Estimated by a model fitted to DFT

P-6m2 LiPd(0001) on I4/mcm Zr2Si(211) was studied in surrogate r2SCAN+rVV10, where its interface separation energy equals 3.51 J m⁻².
a film of Ir<sub>2</sub>Si(010) on CaF<sub>2</sub>(110) was studied in surrogate r2SCAN+rVV10 (remark: this method failed a lab check: work of separation), where its interface separation energy equals 0.49 J m⁻².
Within surrogate r2SCAN+rVV10, P63/mmc MnSb(10-10) on F-43m CdTe(110) (remark: this method failed a lab check: work of separation) is found to have an interface separation energy of 0.51 J m⁻².
Pbam Ru5Si3(010) on Ibam Na3AgO2(110) was studied in surrogate r2SCAN+rVV10 (remark: this method failed a lab check: work of separation), where its interface separation energy equals 1.89 J m⁻².
Within surrogate r2SCAN+rVV10, a film of ZrTe<sub>2</sub>(0001) on Nb<sub>5</sub>Te<sub>4</sub>(100) is found to have an interface separation energy of 0.19 J m⁻².
a film of FeCo(110) on NbRu(111) was studied in surrogate r2SCAN+rVV10, where its interface separation energy equals 4.41 J m⁻².
Fm-3m TbAs(100) on Fm-3m HoS(100) was studied in surrogate r2SCAN+rVV10, where its interface separation energy equals 0.95 J m⁻².
Within surrogate r2SCAN+rVV10, Pm-3m PrCd(100) on P63/mmc MoSe2(0001) (remark: this method failed a lab check: work of separation) is found to have an interface separation energy of 1.23 J m⁻².